ML estimates for real and hypothetical materials (not calculations):

ML-r2SCAN+rVV10 gives the (11-20) surface of La9Y6Ni5N20O5 (R3m) a surface energy of 1.52 J/m².
ML-r²SCAN gives the (20-1) surface of Sr<sub>12</sub>Sn<sub>5</sub>C<sub>7</sub>N<sub>24</sub> (C2, #5) a surface energy of 0.72 J/m².
ML-PBEsol predicts that the (110) surface of LiCr<sub>4</sub>O<sub>4</sub>F (I4/m, #87) has a surface energy of 0.84 J/m².
ML-r²SCAN predicts that the (11-21) surface of Zr<sub>3</sub>Hf<sub>2</sub>Al<sub>4</sub>N<sub>3</sub> (zirconium hafnium aluminum nitride) (P6<sub>3</sub>mc, #186) has a surface energy of 1.73 J/m².
ML-r²SCAN predicts that the (021) surface of intermetallic BaSr<sub>2</sub>Cu (Cmcm, #63) has a surface energy of 0.38 J/m².
ML-r2SCAN+rVV10 predicts that the (10-11) surface of Na4HgSb2 (R-3m) has a surface energy of 0.32 J/m².
ML-r2SCAN+rVV10 gives the (010) surface of Ti5O2 (C2/m) a surface energy of 2.34 J/m².
ML-r2SCAN+rVV10 gives the (22-1) surface of Sr<sub>3</sub>Si<sub>2</sub>As<sub>4</sub> (C2/c, #15) a surface energy of 0.72 J/m².
ML-r2SCAN+U gives the (100) surface of MnCo<sub>2</sub>O<sub>4</sub> (manganese cobalt oxide) (Pnma, #62) a surface energy of 1.40 J/m².
ML-r²SCAN gives the (110) surface of Y6Mn2In (Immm) a surface energy of 1.09 J/m².
ML-r²SCAN gives the (011) surface of Rh<sub>3</sub>AlGe (rhodium aluminum germanide) (Fmmm, #69) a surface energy of 1.81 J/m².
ML-r²SCAN predicts that the (120) surface of intermetallic TaNi<sub>6</sub>Ga (Pbcm, #57) has a surface energy of 2.40 J/m².
ML-r²SCAN gives the (100) surface of HfZr9Al2 (P4/mmm) a surface energy of 1.81 J/m².
ML-r²SCAN predicts that the (010) surface of Na<sub>2</sub>PbO<sub>2</sub> (sodium lead oxide) (Pbcn, #60) has a surface energy of 0.29 J/m².
ML-r²SCAN predicts that the (001) surface of Mn<sub>2</sub>Si<sub>3</sub>Ni<sub>2</sub> (I4/mmm, #139) has a surface energy of 1.63 J/m².
ML-r2SCAN+rVV10 predicts that the (01-12) surface of Ac<sub>3</sub>PbSe<sub>2</sub> (actinium lead selenide) (P-3m1, #164) has a surface energy of 0.64 J/m².